ML estimates (not simulated directly):

When the Cd(0001)–Ta2C(0001) interface is calculated with ML-r2SCAN+rVV10 (remark: this method failed a lab check), the work of separation is 2.9 J/m².